{"compound": "In₂MgSiN₄", "space_group": "P3̄m1, #164", "method": "ML-r2SCAN", "mean electron effective mass [m_e]": 0.22}
{"compound": "Y2SeBr2", "space_group": "R-3m", "system": "(0001) surface", "method": "ML-r2SCAN+D4", "work function [eV]": 3.6}
{"compound": "Ga2O3", "space_group": "R-3c", "system": "(0001) surface, from the bulk band edges", "method": "ML-r2SCAN", "ionization energy [eV]": 7.1}
{"compound": "GaAs(111)A covered by CaTe(100), coincidence cell 2", "method": "ML-r2SCAN+rVV10 with HSE06 band edges", "valence offset (film less substrate) [eV]": -0.6}